Surrogate-model predictions

According to estimated HSE06, Ni_C–B_Si in 4H-silicon carbide has a binding energy of the complex (energy cost of separating the pair) for neutral pair from neutral constituents of 2.96 eV.
At the ML-estimated HSE06 level, Fe_Ga–Al_Ga in monoclinic gallium oxide shows a binding energy of the complex (energy cost of separating the pair) for Al_Ga^{×} + Fe_Ga^{×} ⇌ (Al_Ga–Fe_Ga)^{×} of 0 eV.
At the ML-HSE06 level, Cd_B–Ca_B in c-boron arsenide shows a binding energy of the complex (energy cost of separating the pair) for Ca_B′ + Cd_B′ ⇌ (Ca_B–Cd_B)′′ of -0.38 eV.
At the surrogate HSE06 level, Ni_i–Br_O in corundum (alumina) shows a binding energy of the complex (energy cost of separating the pair) for Br_O^{•} + Ni_i^{••} ⇌ (Br_O–Ni_i)^{•••} of -0.54 eV.
According to ML-estimated HSE06, Zn_Ga–In_Ga in GaP (gallium phosphide) has a binding energy of the complex (energy cost of separating the pair) for In_Ga^{×} + Zn_Ga′ ⇌ (In_Ga–Zn_Ga)′ of 0.01 eV.
According to ML-HSE06, Al on In's site next to interstitial Co in bixbyite In2O3 in Ia-3 has a binding energy of the complex (energy cost of separating the pair) for Al_In^{×} + Co_i^{•••} ⇌ (Al_In–Co_i)^{•••} of 0.63 eV.
At the ML-estimated HSE06 level, Si_N–Na_B in c-boron nitride shows a binding energy of the complex (energy cost of separating the pair) for Na_B^{×} + Si_N^{•} ⇌ (Na_B–Si_N)^{•} of 4.73 eV.
According to ML-HSE06, Mg_Ga–La_Ga in GaAs (gallium arsenide) has a binding energy of the complex (energy cost of separating the pair) for E_F at the CBM of 0.02 eV.
At the surrogate HSE06 level, Na_i–Zr_Ga in GaN (gallium nitride) shows a binding energy of the complex (energy cost of separating the pair) for E_F at midgap of -0.36 eV.
At the surrogate HSE06 level, H_i–Na_Si in alpha-quartz silica shows a binding energy of the complex (energy cost of separating the pair) for Na_Si′′′ + H_i^{•} ⇌ (Na_Si–H_i)′′ of 4.21 eV.
At the ML-predicted HSE06 level, Li_i–Cu_i in monoclinic hafnium oxide shows a binding energy of the complex (energy cost of separating the pair) for Cu_i′ + Li_i^{•} ⇌ (Cu_i–Li_i)^{×} of 0.67 eV.
At the surrogate HSE06 level, W_Hf–Cu_Zr in HfZrO4 (HZO) in Pc (ordered alloy phase) shows a binding energy of the complex (energy cost of separating the pair) for Cu_Zr′ + W_Hf^{••} ⇌ (Cu_Zr–W_Hf)^{•} of 0.78 eV.
At the ML-HSE06 level, Zn_Zr–Nb_Zr in monoclinic zirconia in P2_1/c shows a binding energy of the complex (energy cost of separating the pair) for Nb_Zr^{•} + Zn_Zr′ ⇌ (Nb_Zr–Zn_Zr)^{×} of 0.44 eV.
According to surrogate HSE06, Ca_Si–C_N in β-silicon nitride in P6_3/m has a binding energy of the complex (energy cost of separating the pair) for C_N^{•} + Ca_Si^{•} ⇌ (C_N–Ca_Si)^{••} of 2.25 eV.
At the ML-estimated HSE06 level, V_O–La_Zn in InGaZnO4 (IGZO) in P2/m (ordered alloy phase) shows a binding energy of the complex (energy cost of separating the pair) for neutral pair from neutral constituents of 0.26 eV.
At the ML-HSE06 level, P_Si–Li_Si in ZrSiO4 (zirconium silicate) in I4_1/amd shows a binding energy of the complex (energy cost of separating the pair) for Li_Si^{×} + P_Si^{•} ⇌ (Li_Si–P_Si)^{•} of 0.43 eV.
According to estimated HSE06, Mn_i–N_O in alpha-quartz germanium dioxide in P3_121 has a binding energy of the complex (energy cost of separating the pair) for N_O^{×} + Mn_i^{••} ⇌ (N_O–Mn_i)^{••} of 0.92 eV.
According to ML-estimated HSE06, a defect pair of Br on the As site and Na on the Ga site in CuAu-type In0.5Ga0.5As (an ordered alloy) has a binding energy of the complex (energy cost of separating the pair) for Br_As^{••} + Na_Ga′′ ⇌ (Br_As–Na_Ga)^{×} of 1.69 eV.
At the estimated HSE06 level, interstitial H next to interstitial Li in diamond-cubic Ge in Fd-3m shows a binding energy of the complex (energy cost of separating the pair) for H_i′ + Li_i^{•} ⇌ (H_i–Li_i)^{×} of 0.92 eV.
According to ML-predicted HSE06, Co_i–Cl_i in Si (silicon) has a binding energy of the complex (energy cost of separating the pair) for Cl_i^{×} + Co_i^{•} ⇌ (Cl_i–Co_i)^{•} of 0.5 eV.
At the estimated HSE06 level, Mg_Zn–Ga_O in ZnO (zinc oxide) shows a binding energy of the complex (energy cost of separating the pair) for E_F at the VBM of 0.04 eV.
According to ML-estimated HSE06, interstitial Co next to interstitial N in 2H-WSe2 in P63/mmc has a binding energy of the complex (energy cost of separating the pair) for E_F at the CBM of 0.91 eV.
At the ML-HSE06 level, Ni on Mg's site next to Se on O's site in MgO in Fm-3m shows a binding energy of the complex (energy cost of separating the pair) for Ni_Mg^{•} + Se_O^{×} ⇌ (Ni_Mg–Se_O)^{•} of 0.97 eV.
According to estimated HSE06, S_O–F_O in cuprite cuprous oxide has a binding energy of the complex (energy cost of separating the pair) for F_O^{•} + S_O^{×} ⇌ (F_O–S_O)^{•} of 0.05 eV.
According to ML-HSE06, Ga on Si's site next to P on Si's site in Si2N2O in Cmc21 has a binding energy of the complex (energy cost of separating the pair) for neutral pair from neutral constituents of 5.61 eV.
At the ML-predicted HSE06 level, Al on Sn's site next to Li on Sn's site in rutile SnO2 in P42/mnm shows a binding energy of the complex (energy cost of separating the pair) for Al_Sn′ + Li_Sn′′′ ⇌ (Al_Sn–Li_Sn)′′′′ of -1.11 eV.
According to ML-HSE06, N_O–B_Y in cubic yttrium oxide has a binding energy of the complex (energy cost of separating the pair) for E_F at the CBM of 0.24 eV.
At the ML-estimated HSE06 level, N_i–V_Ge in zinc blende SiGe (ordered alloy phase) shows a binding energy of the complex (energy cost of separating the pair) for neutral pair from neutral constituents of 2.61 eV.